Q: What does ML-r2SCAN meta-GGA give for Al₂ScNa₃Se₆ [P1, #1]?
A: The formation energy is -1.4 eV atom⁻¹.

Task: estimate the ML-r2SCAN meta-GGA result for MgLu₂O₄ [Fd3̄m, #227].
Answer: formation energy -3.5 eV atom⁻¹

Q: What does ML-optB86b-vdW give for Li₇SbSe₂ [I4/mmm, #139]?
A: The formation energy is -1.0 eV atom⁻¹.

Task: estimate the ML-HSEsol result for Tl2GeS3 [P-1].
Answer: formation energy -0.5 eV atom⁻¹

Q: What does ML-r2SCAN meta-GGA give for Co₁₂Mg₄Hf₉Li₈ [Pnma, #62]?
A: The formation energy is -0.1 eV atom⁻¹.

Task: estimate the ML-HSE06 hybrid DFT result for FeSr₃O₄ [Cmmm, #65].
Answer: formation energy -2.4 eV atom⁻¹

Q: What does ML-DFT (PBEsol) give for AgCa₂O₃ [Immm, #71]?
A: The formation energy is -2.1 eV atom⁻¹.

Q: What does ML-r2SCAN meta-GGA give for TaHf₄N₅ [P4̄n2, #118]?
A: The formation energy is -1.7 eV atom⁻¹.

Task: estimate the ML-r2SCAN meta-GGA result for PtRuMnV [Pmmm, #47].
Answer: formation energy -0.4 eV atom⁻¹

Task: estimate the ML-r2SCAN meta-GGA result for AgPt₈Mg₂ [C2/m, #12].
Answer: formation energy -0.4 eV atom⁻¹

Q: What does ML-HSE06 hybrid DFT give for Zn2MgSiS4 [I-4]?
A: The formation energy is -0.9 eV atom⁻¹.

Q: What does ML-r2SCAN meta-GGA give for EuSc5In2CuPd4 [P3]?
A: The formation energy is -0.7 eV atom⁻¹.

Task: estimate the ML-r2SCAN meta-GGA result for Ti₂LiN₃ [P3̄m1, #164].
Answer: formation energy -1.6 eV atom⁻¹

Q: What does ML-DFT (PBEsol) give for TaMgLaBaO₆ [F4̄3m, #216]?
A: The formation energy is -3.2 eV atom⁻¹.

Task: estimate the ML-r2SCAN meta-GGA result for KSrZrTaO6 [P-1].
Answer: formation energy -3.3 eV atom⁻¹

Task: estimate the ML-r2SCAN meta-GGA result for Ba3LaGa10Ag6 [P-3m1].
Answer: formation energy -0.3 eV atom⁻¹